# Output of a DFT surrogate (not first-principles results)

According to ML-r2SCAN, Li4Hf4Bi2S3O22 (space group P1) has a static εr of 18.2.